## LaMgNTe (P4/nmm), neutral vacant N site, N-rich
ML-r²SCAN results
formation energy E_f: 3.25 eV

## Mo3S4 in contact with c-BN (001)
ML-r²SCAN results
interfacial energy γ: 3.98 J m⁻²